Mg2La on c-BN(001) by ML-r²SCAN -> specific interface energy γi 2.7 J/m^2
pentatungsten trisilicide/β-Ga2O3 (100) by ML-r²SCAN -> specific interface energy γi 1.4 J/m^2
Zr5Si3/AlGaSb2 (001) by ML-r²SCAN -> specific interface energy γi 0.5 J/m^2
V3Pd/silicon (110), with segregated Cl by ML-r²SCAN -> specific interface energy γi -0.1 J/m^2
ScIr on GaN(000-1) by ML-r²SCAN -> specific interface energy γi 1.4 J/m^2
α-FeSi2 on AlGaSb2(001) by ML-r²SCAN -> specific interface energy γi 1.7 J/m^2
W2B on 3C-SiC(110) by ML-r²SCAN -> specific interface energy γi 2.9 J/m^2
Ta2AlC/SiGe (110) by ML-r²SCAN -> specific interface energy γi 0.6 J/m^2
TaMoN/aluminum antimonide (110) by ML-r²SCAN -> specific interface energy γi 0.4 J/m^2
titanium monosulfide/InGaP2 (110) by ML-r²SCAN -> specific interface energy γi 0.8 J/m^2
platinum digermanide/diamond (111) by ML-r²SCAN -> specific interface energy γi 3.5 J/m^2
LaGa2/gallium nitride (0001) by ML-r²SCAN -> specific interface energy γi 1.3 J/m^2
TaRh3 on ZnO(10-10) by ML-r²SCAN -> specific interface energy γi 1.6 J/m^2
cadmium/boron arsenide (001) by ML-r²SCAN -> specific interface energy γi 0.5 J/m^2
VZn3/cadmium sulfide (10-10) by ML-r²SCAN -> specific interface energy γi 0.7 J/m^2
Ca5Ge3/InGaAs2 (110) by ML-r²SCAN -> specific interface energy γi -0.5 J/m^2
CaAl2 on CdTe(110) by ML-r²SCAN -> specific interface energy γi -0.4 J/m^2
YIr2/AlGaN2 (000-1) by ML-r²SCAN -> specific interface energy γi 1.3 J/m^2
Li on 4H-SiC(000-1) by ML-r²SCAN -> specific interface energy γi 1.1 J/m^2
Hf2Ni/aluminum phosphide (001) by ML-r²SCAN -> specific interface energy γi 0.1 J/m^2
chromium monosilicide/InGaAs2 (110) by ML-r²SCAN -> specific interface energy γi 1.7 J/m^2
Lu3Si5/aluminum arsenide (001) by ML-r²SCAN -> specific interface energy γi 0.2 J/m^2
YGa2/4H-SiC (000-1) by ML-r²SCAN -> specific interface energy γi 1.7 J/m^2
HfIr3/silicon (001), with segregated Se by ML-r²SCAN -> specific interface energy γi 0.0 J/m^2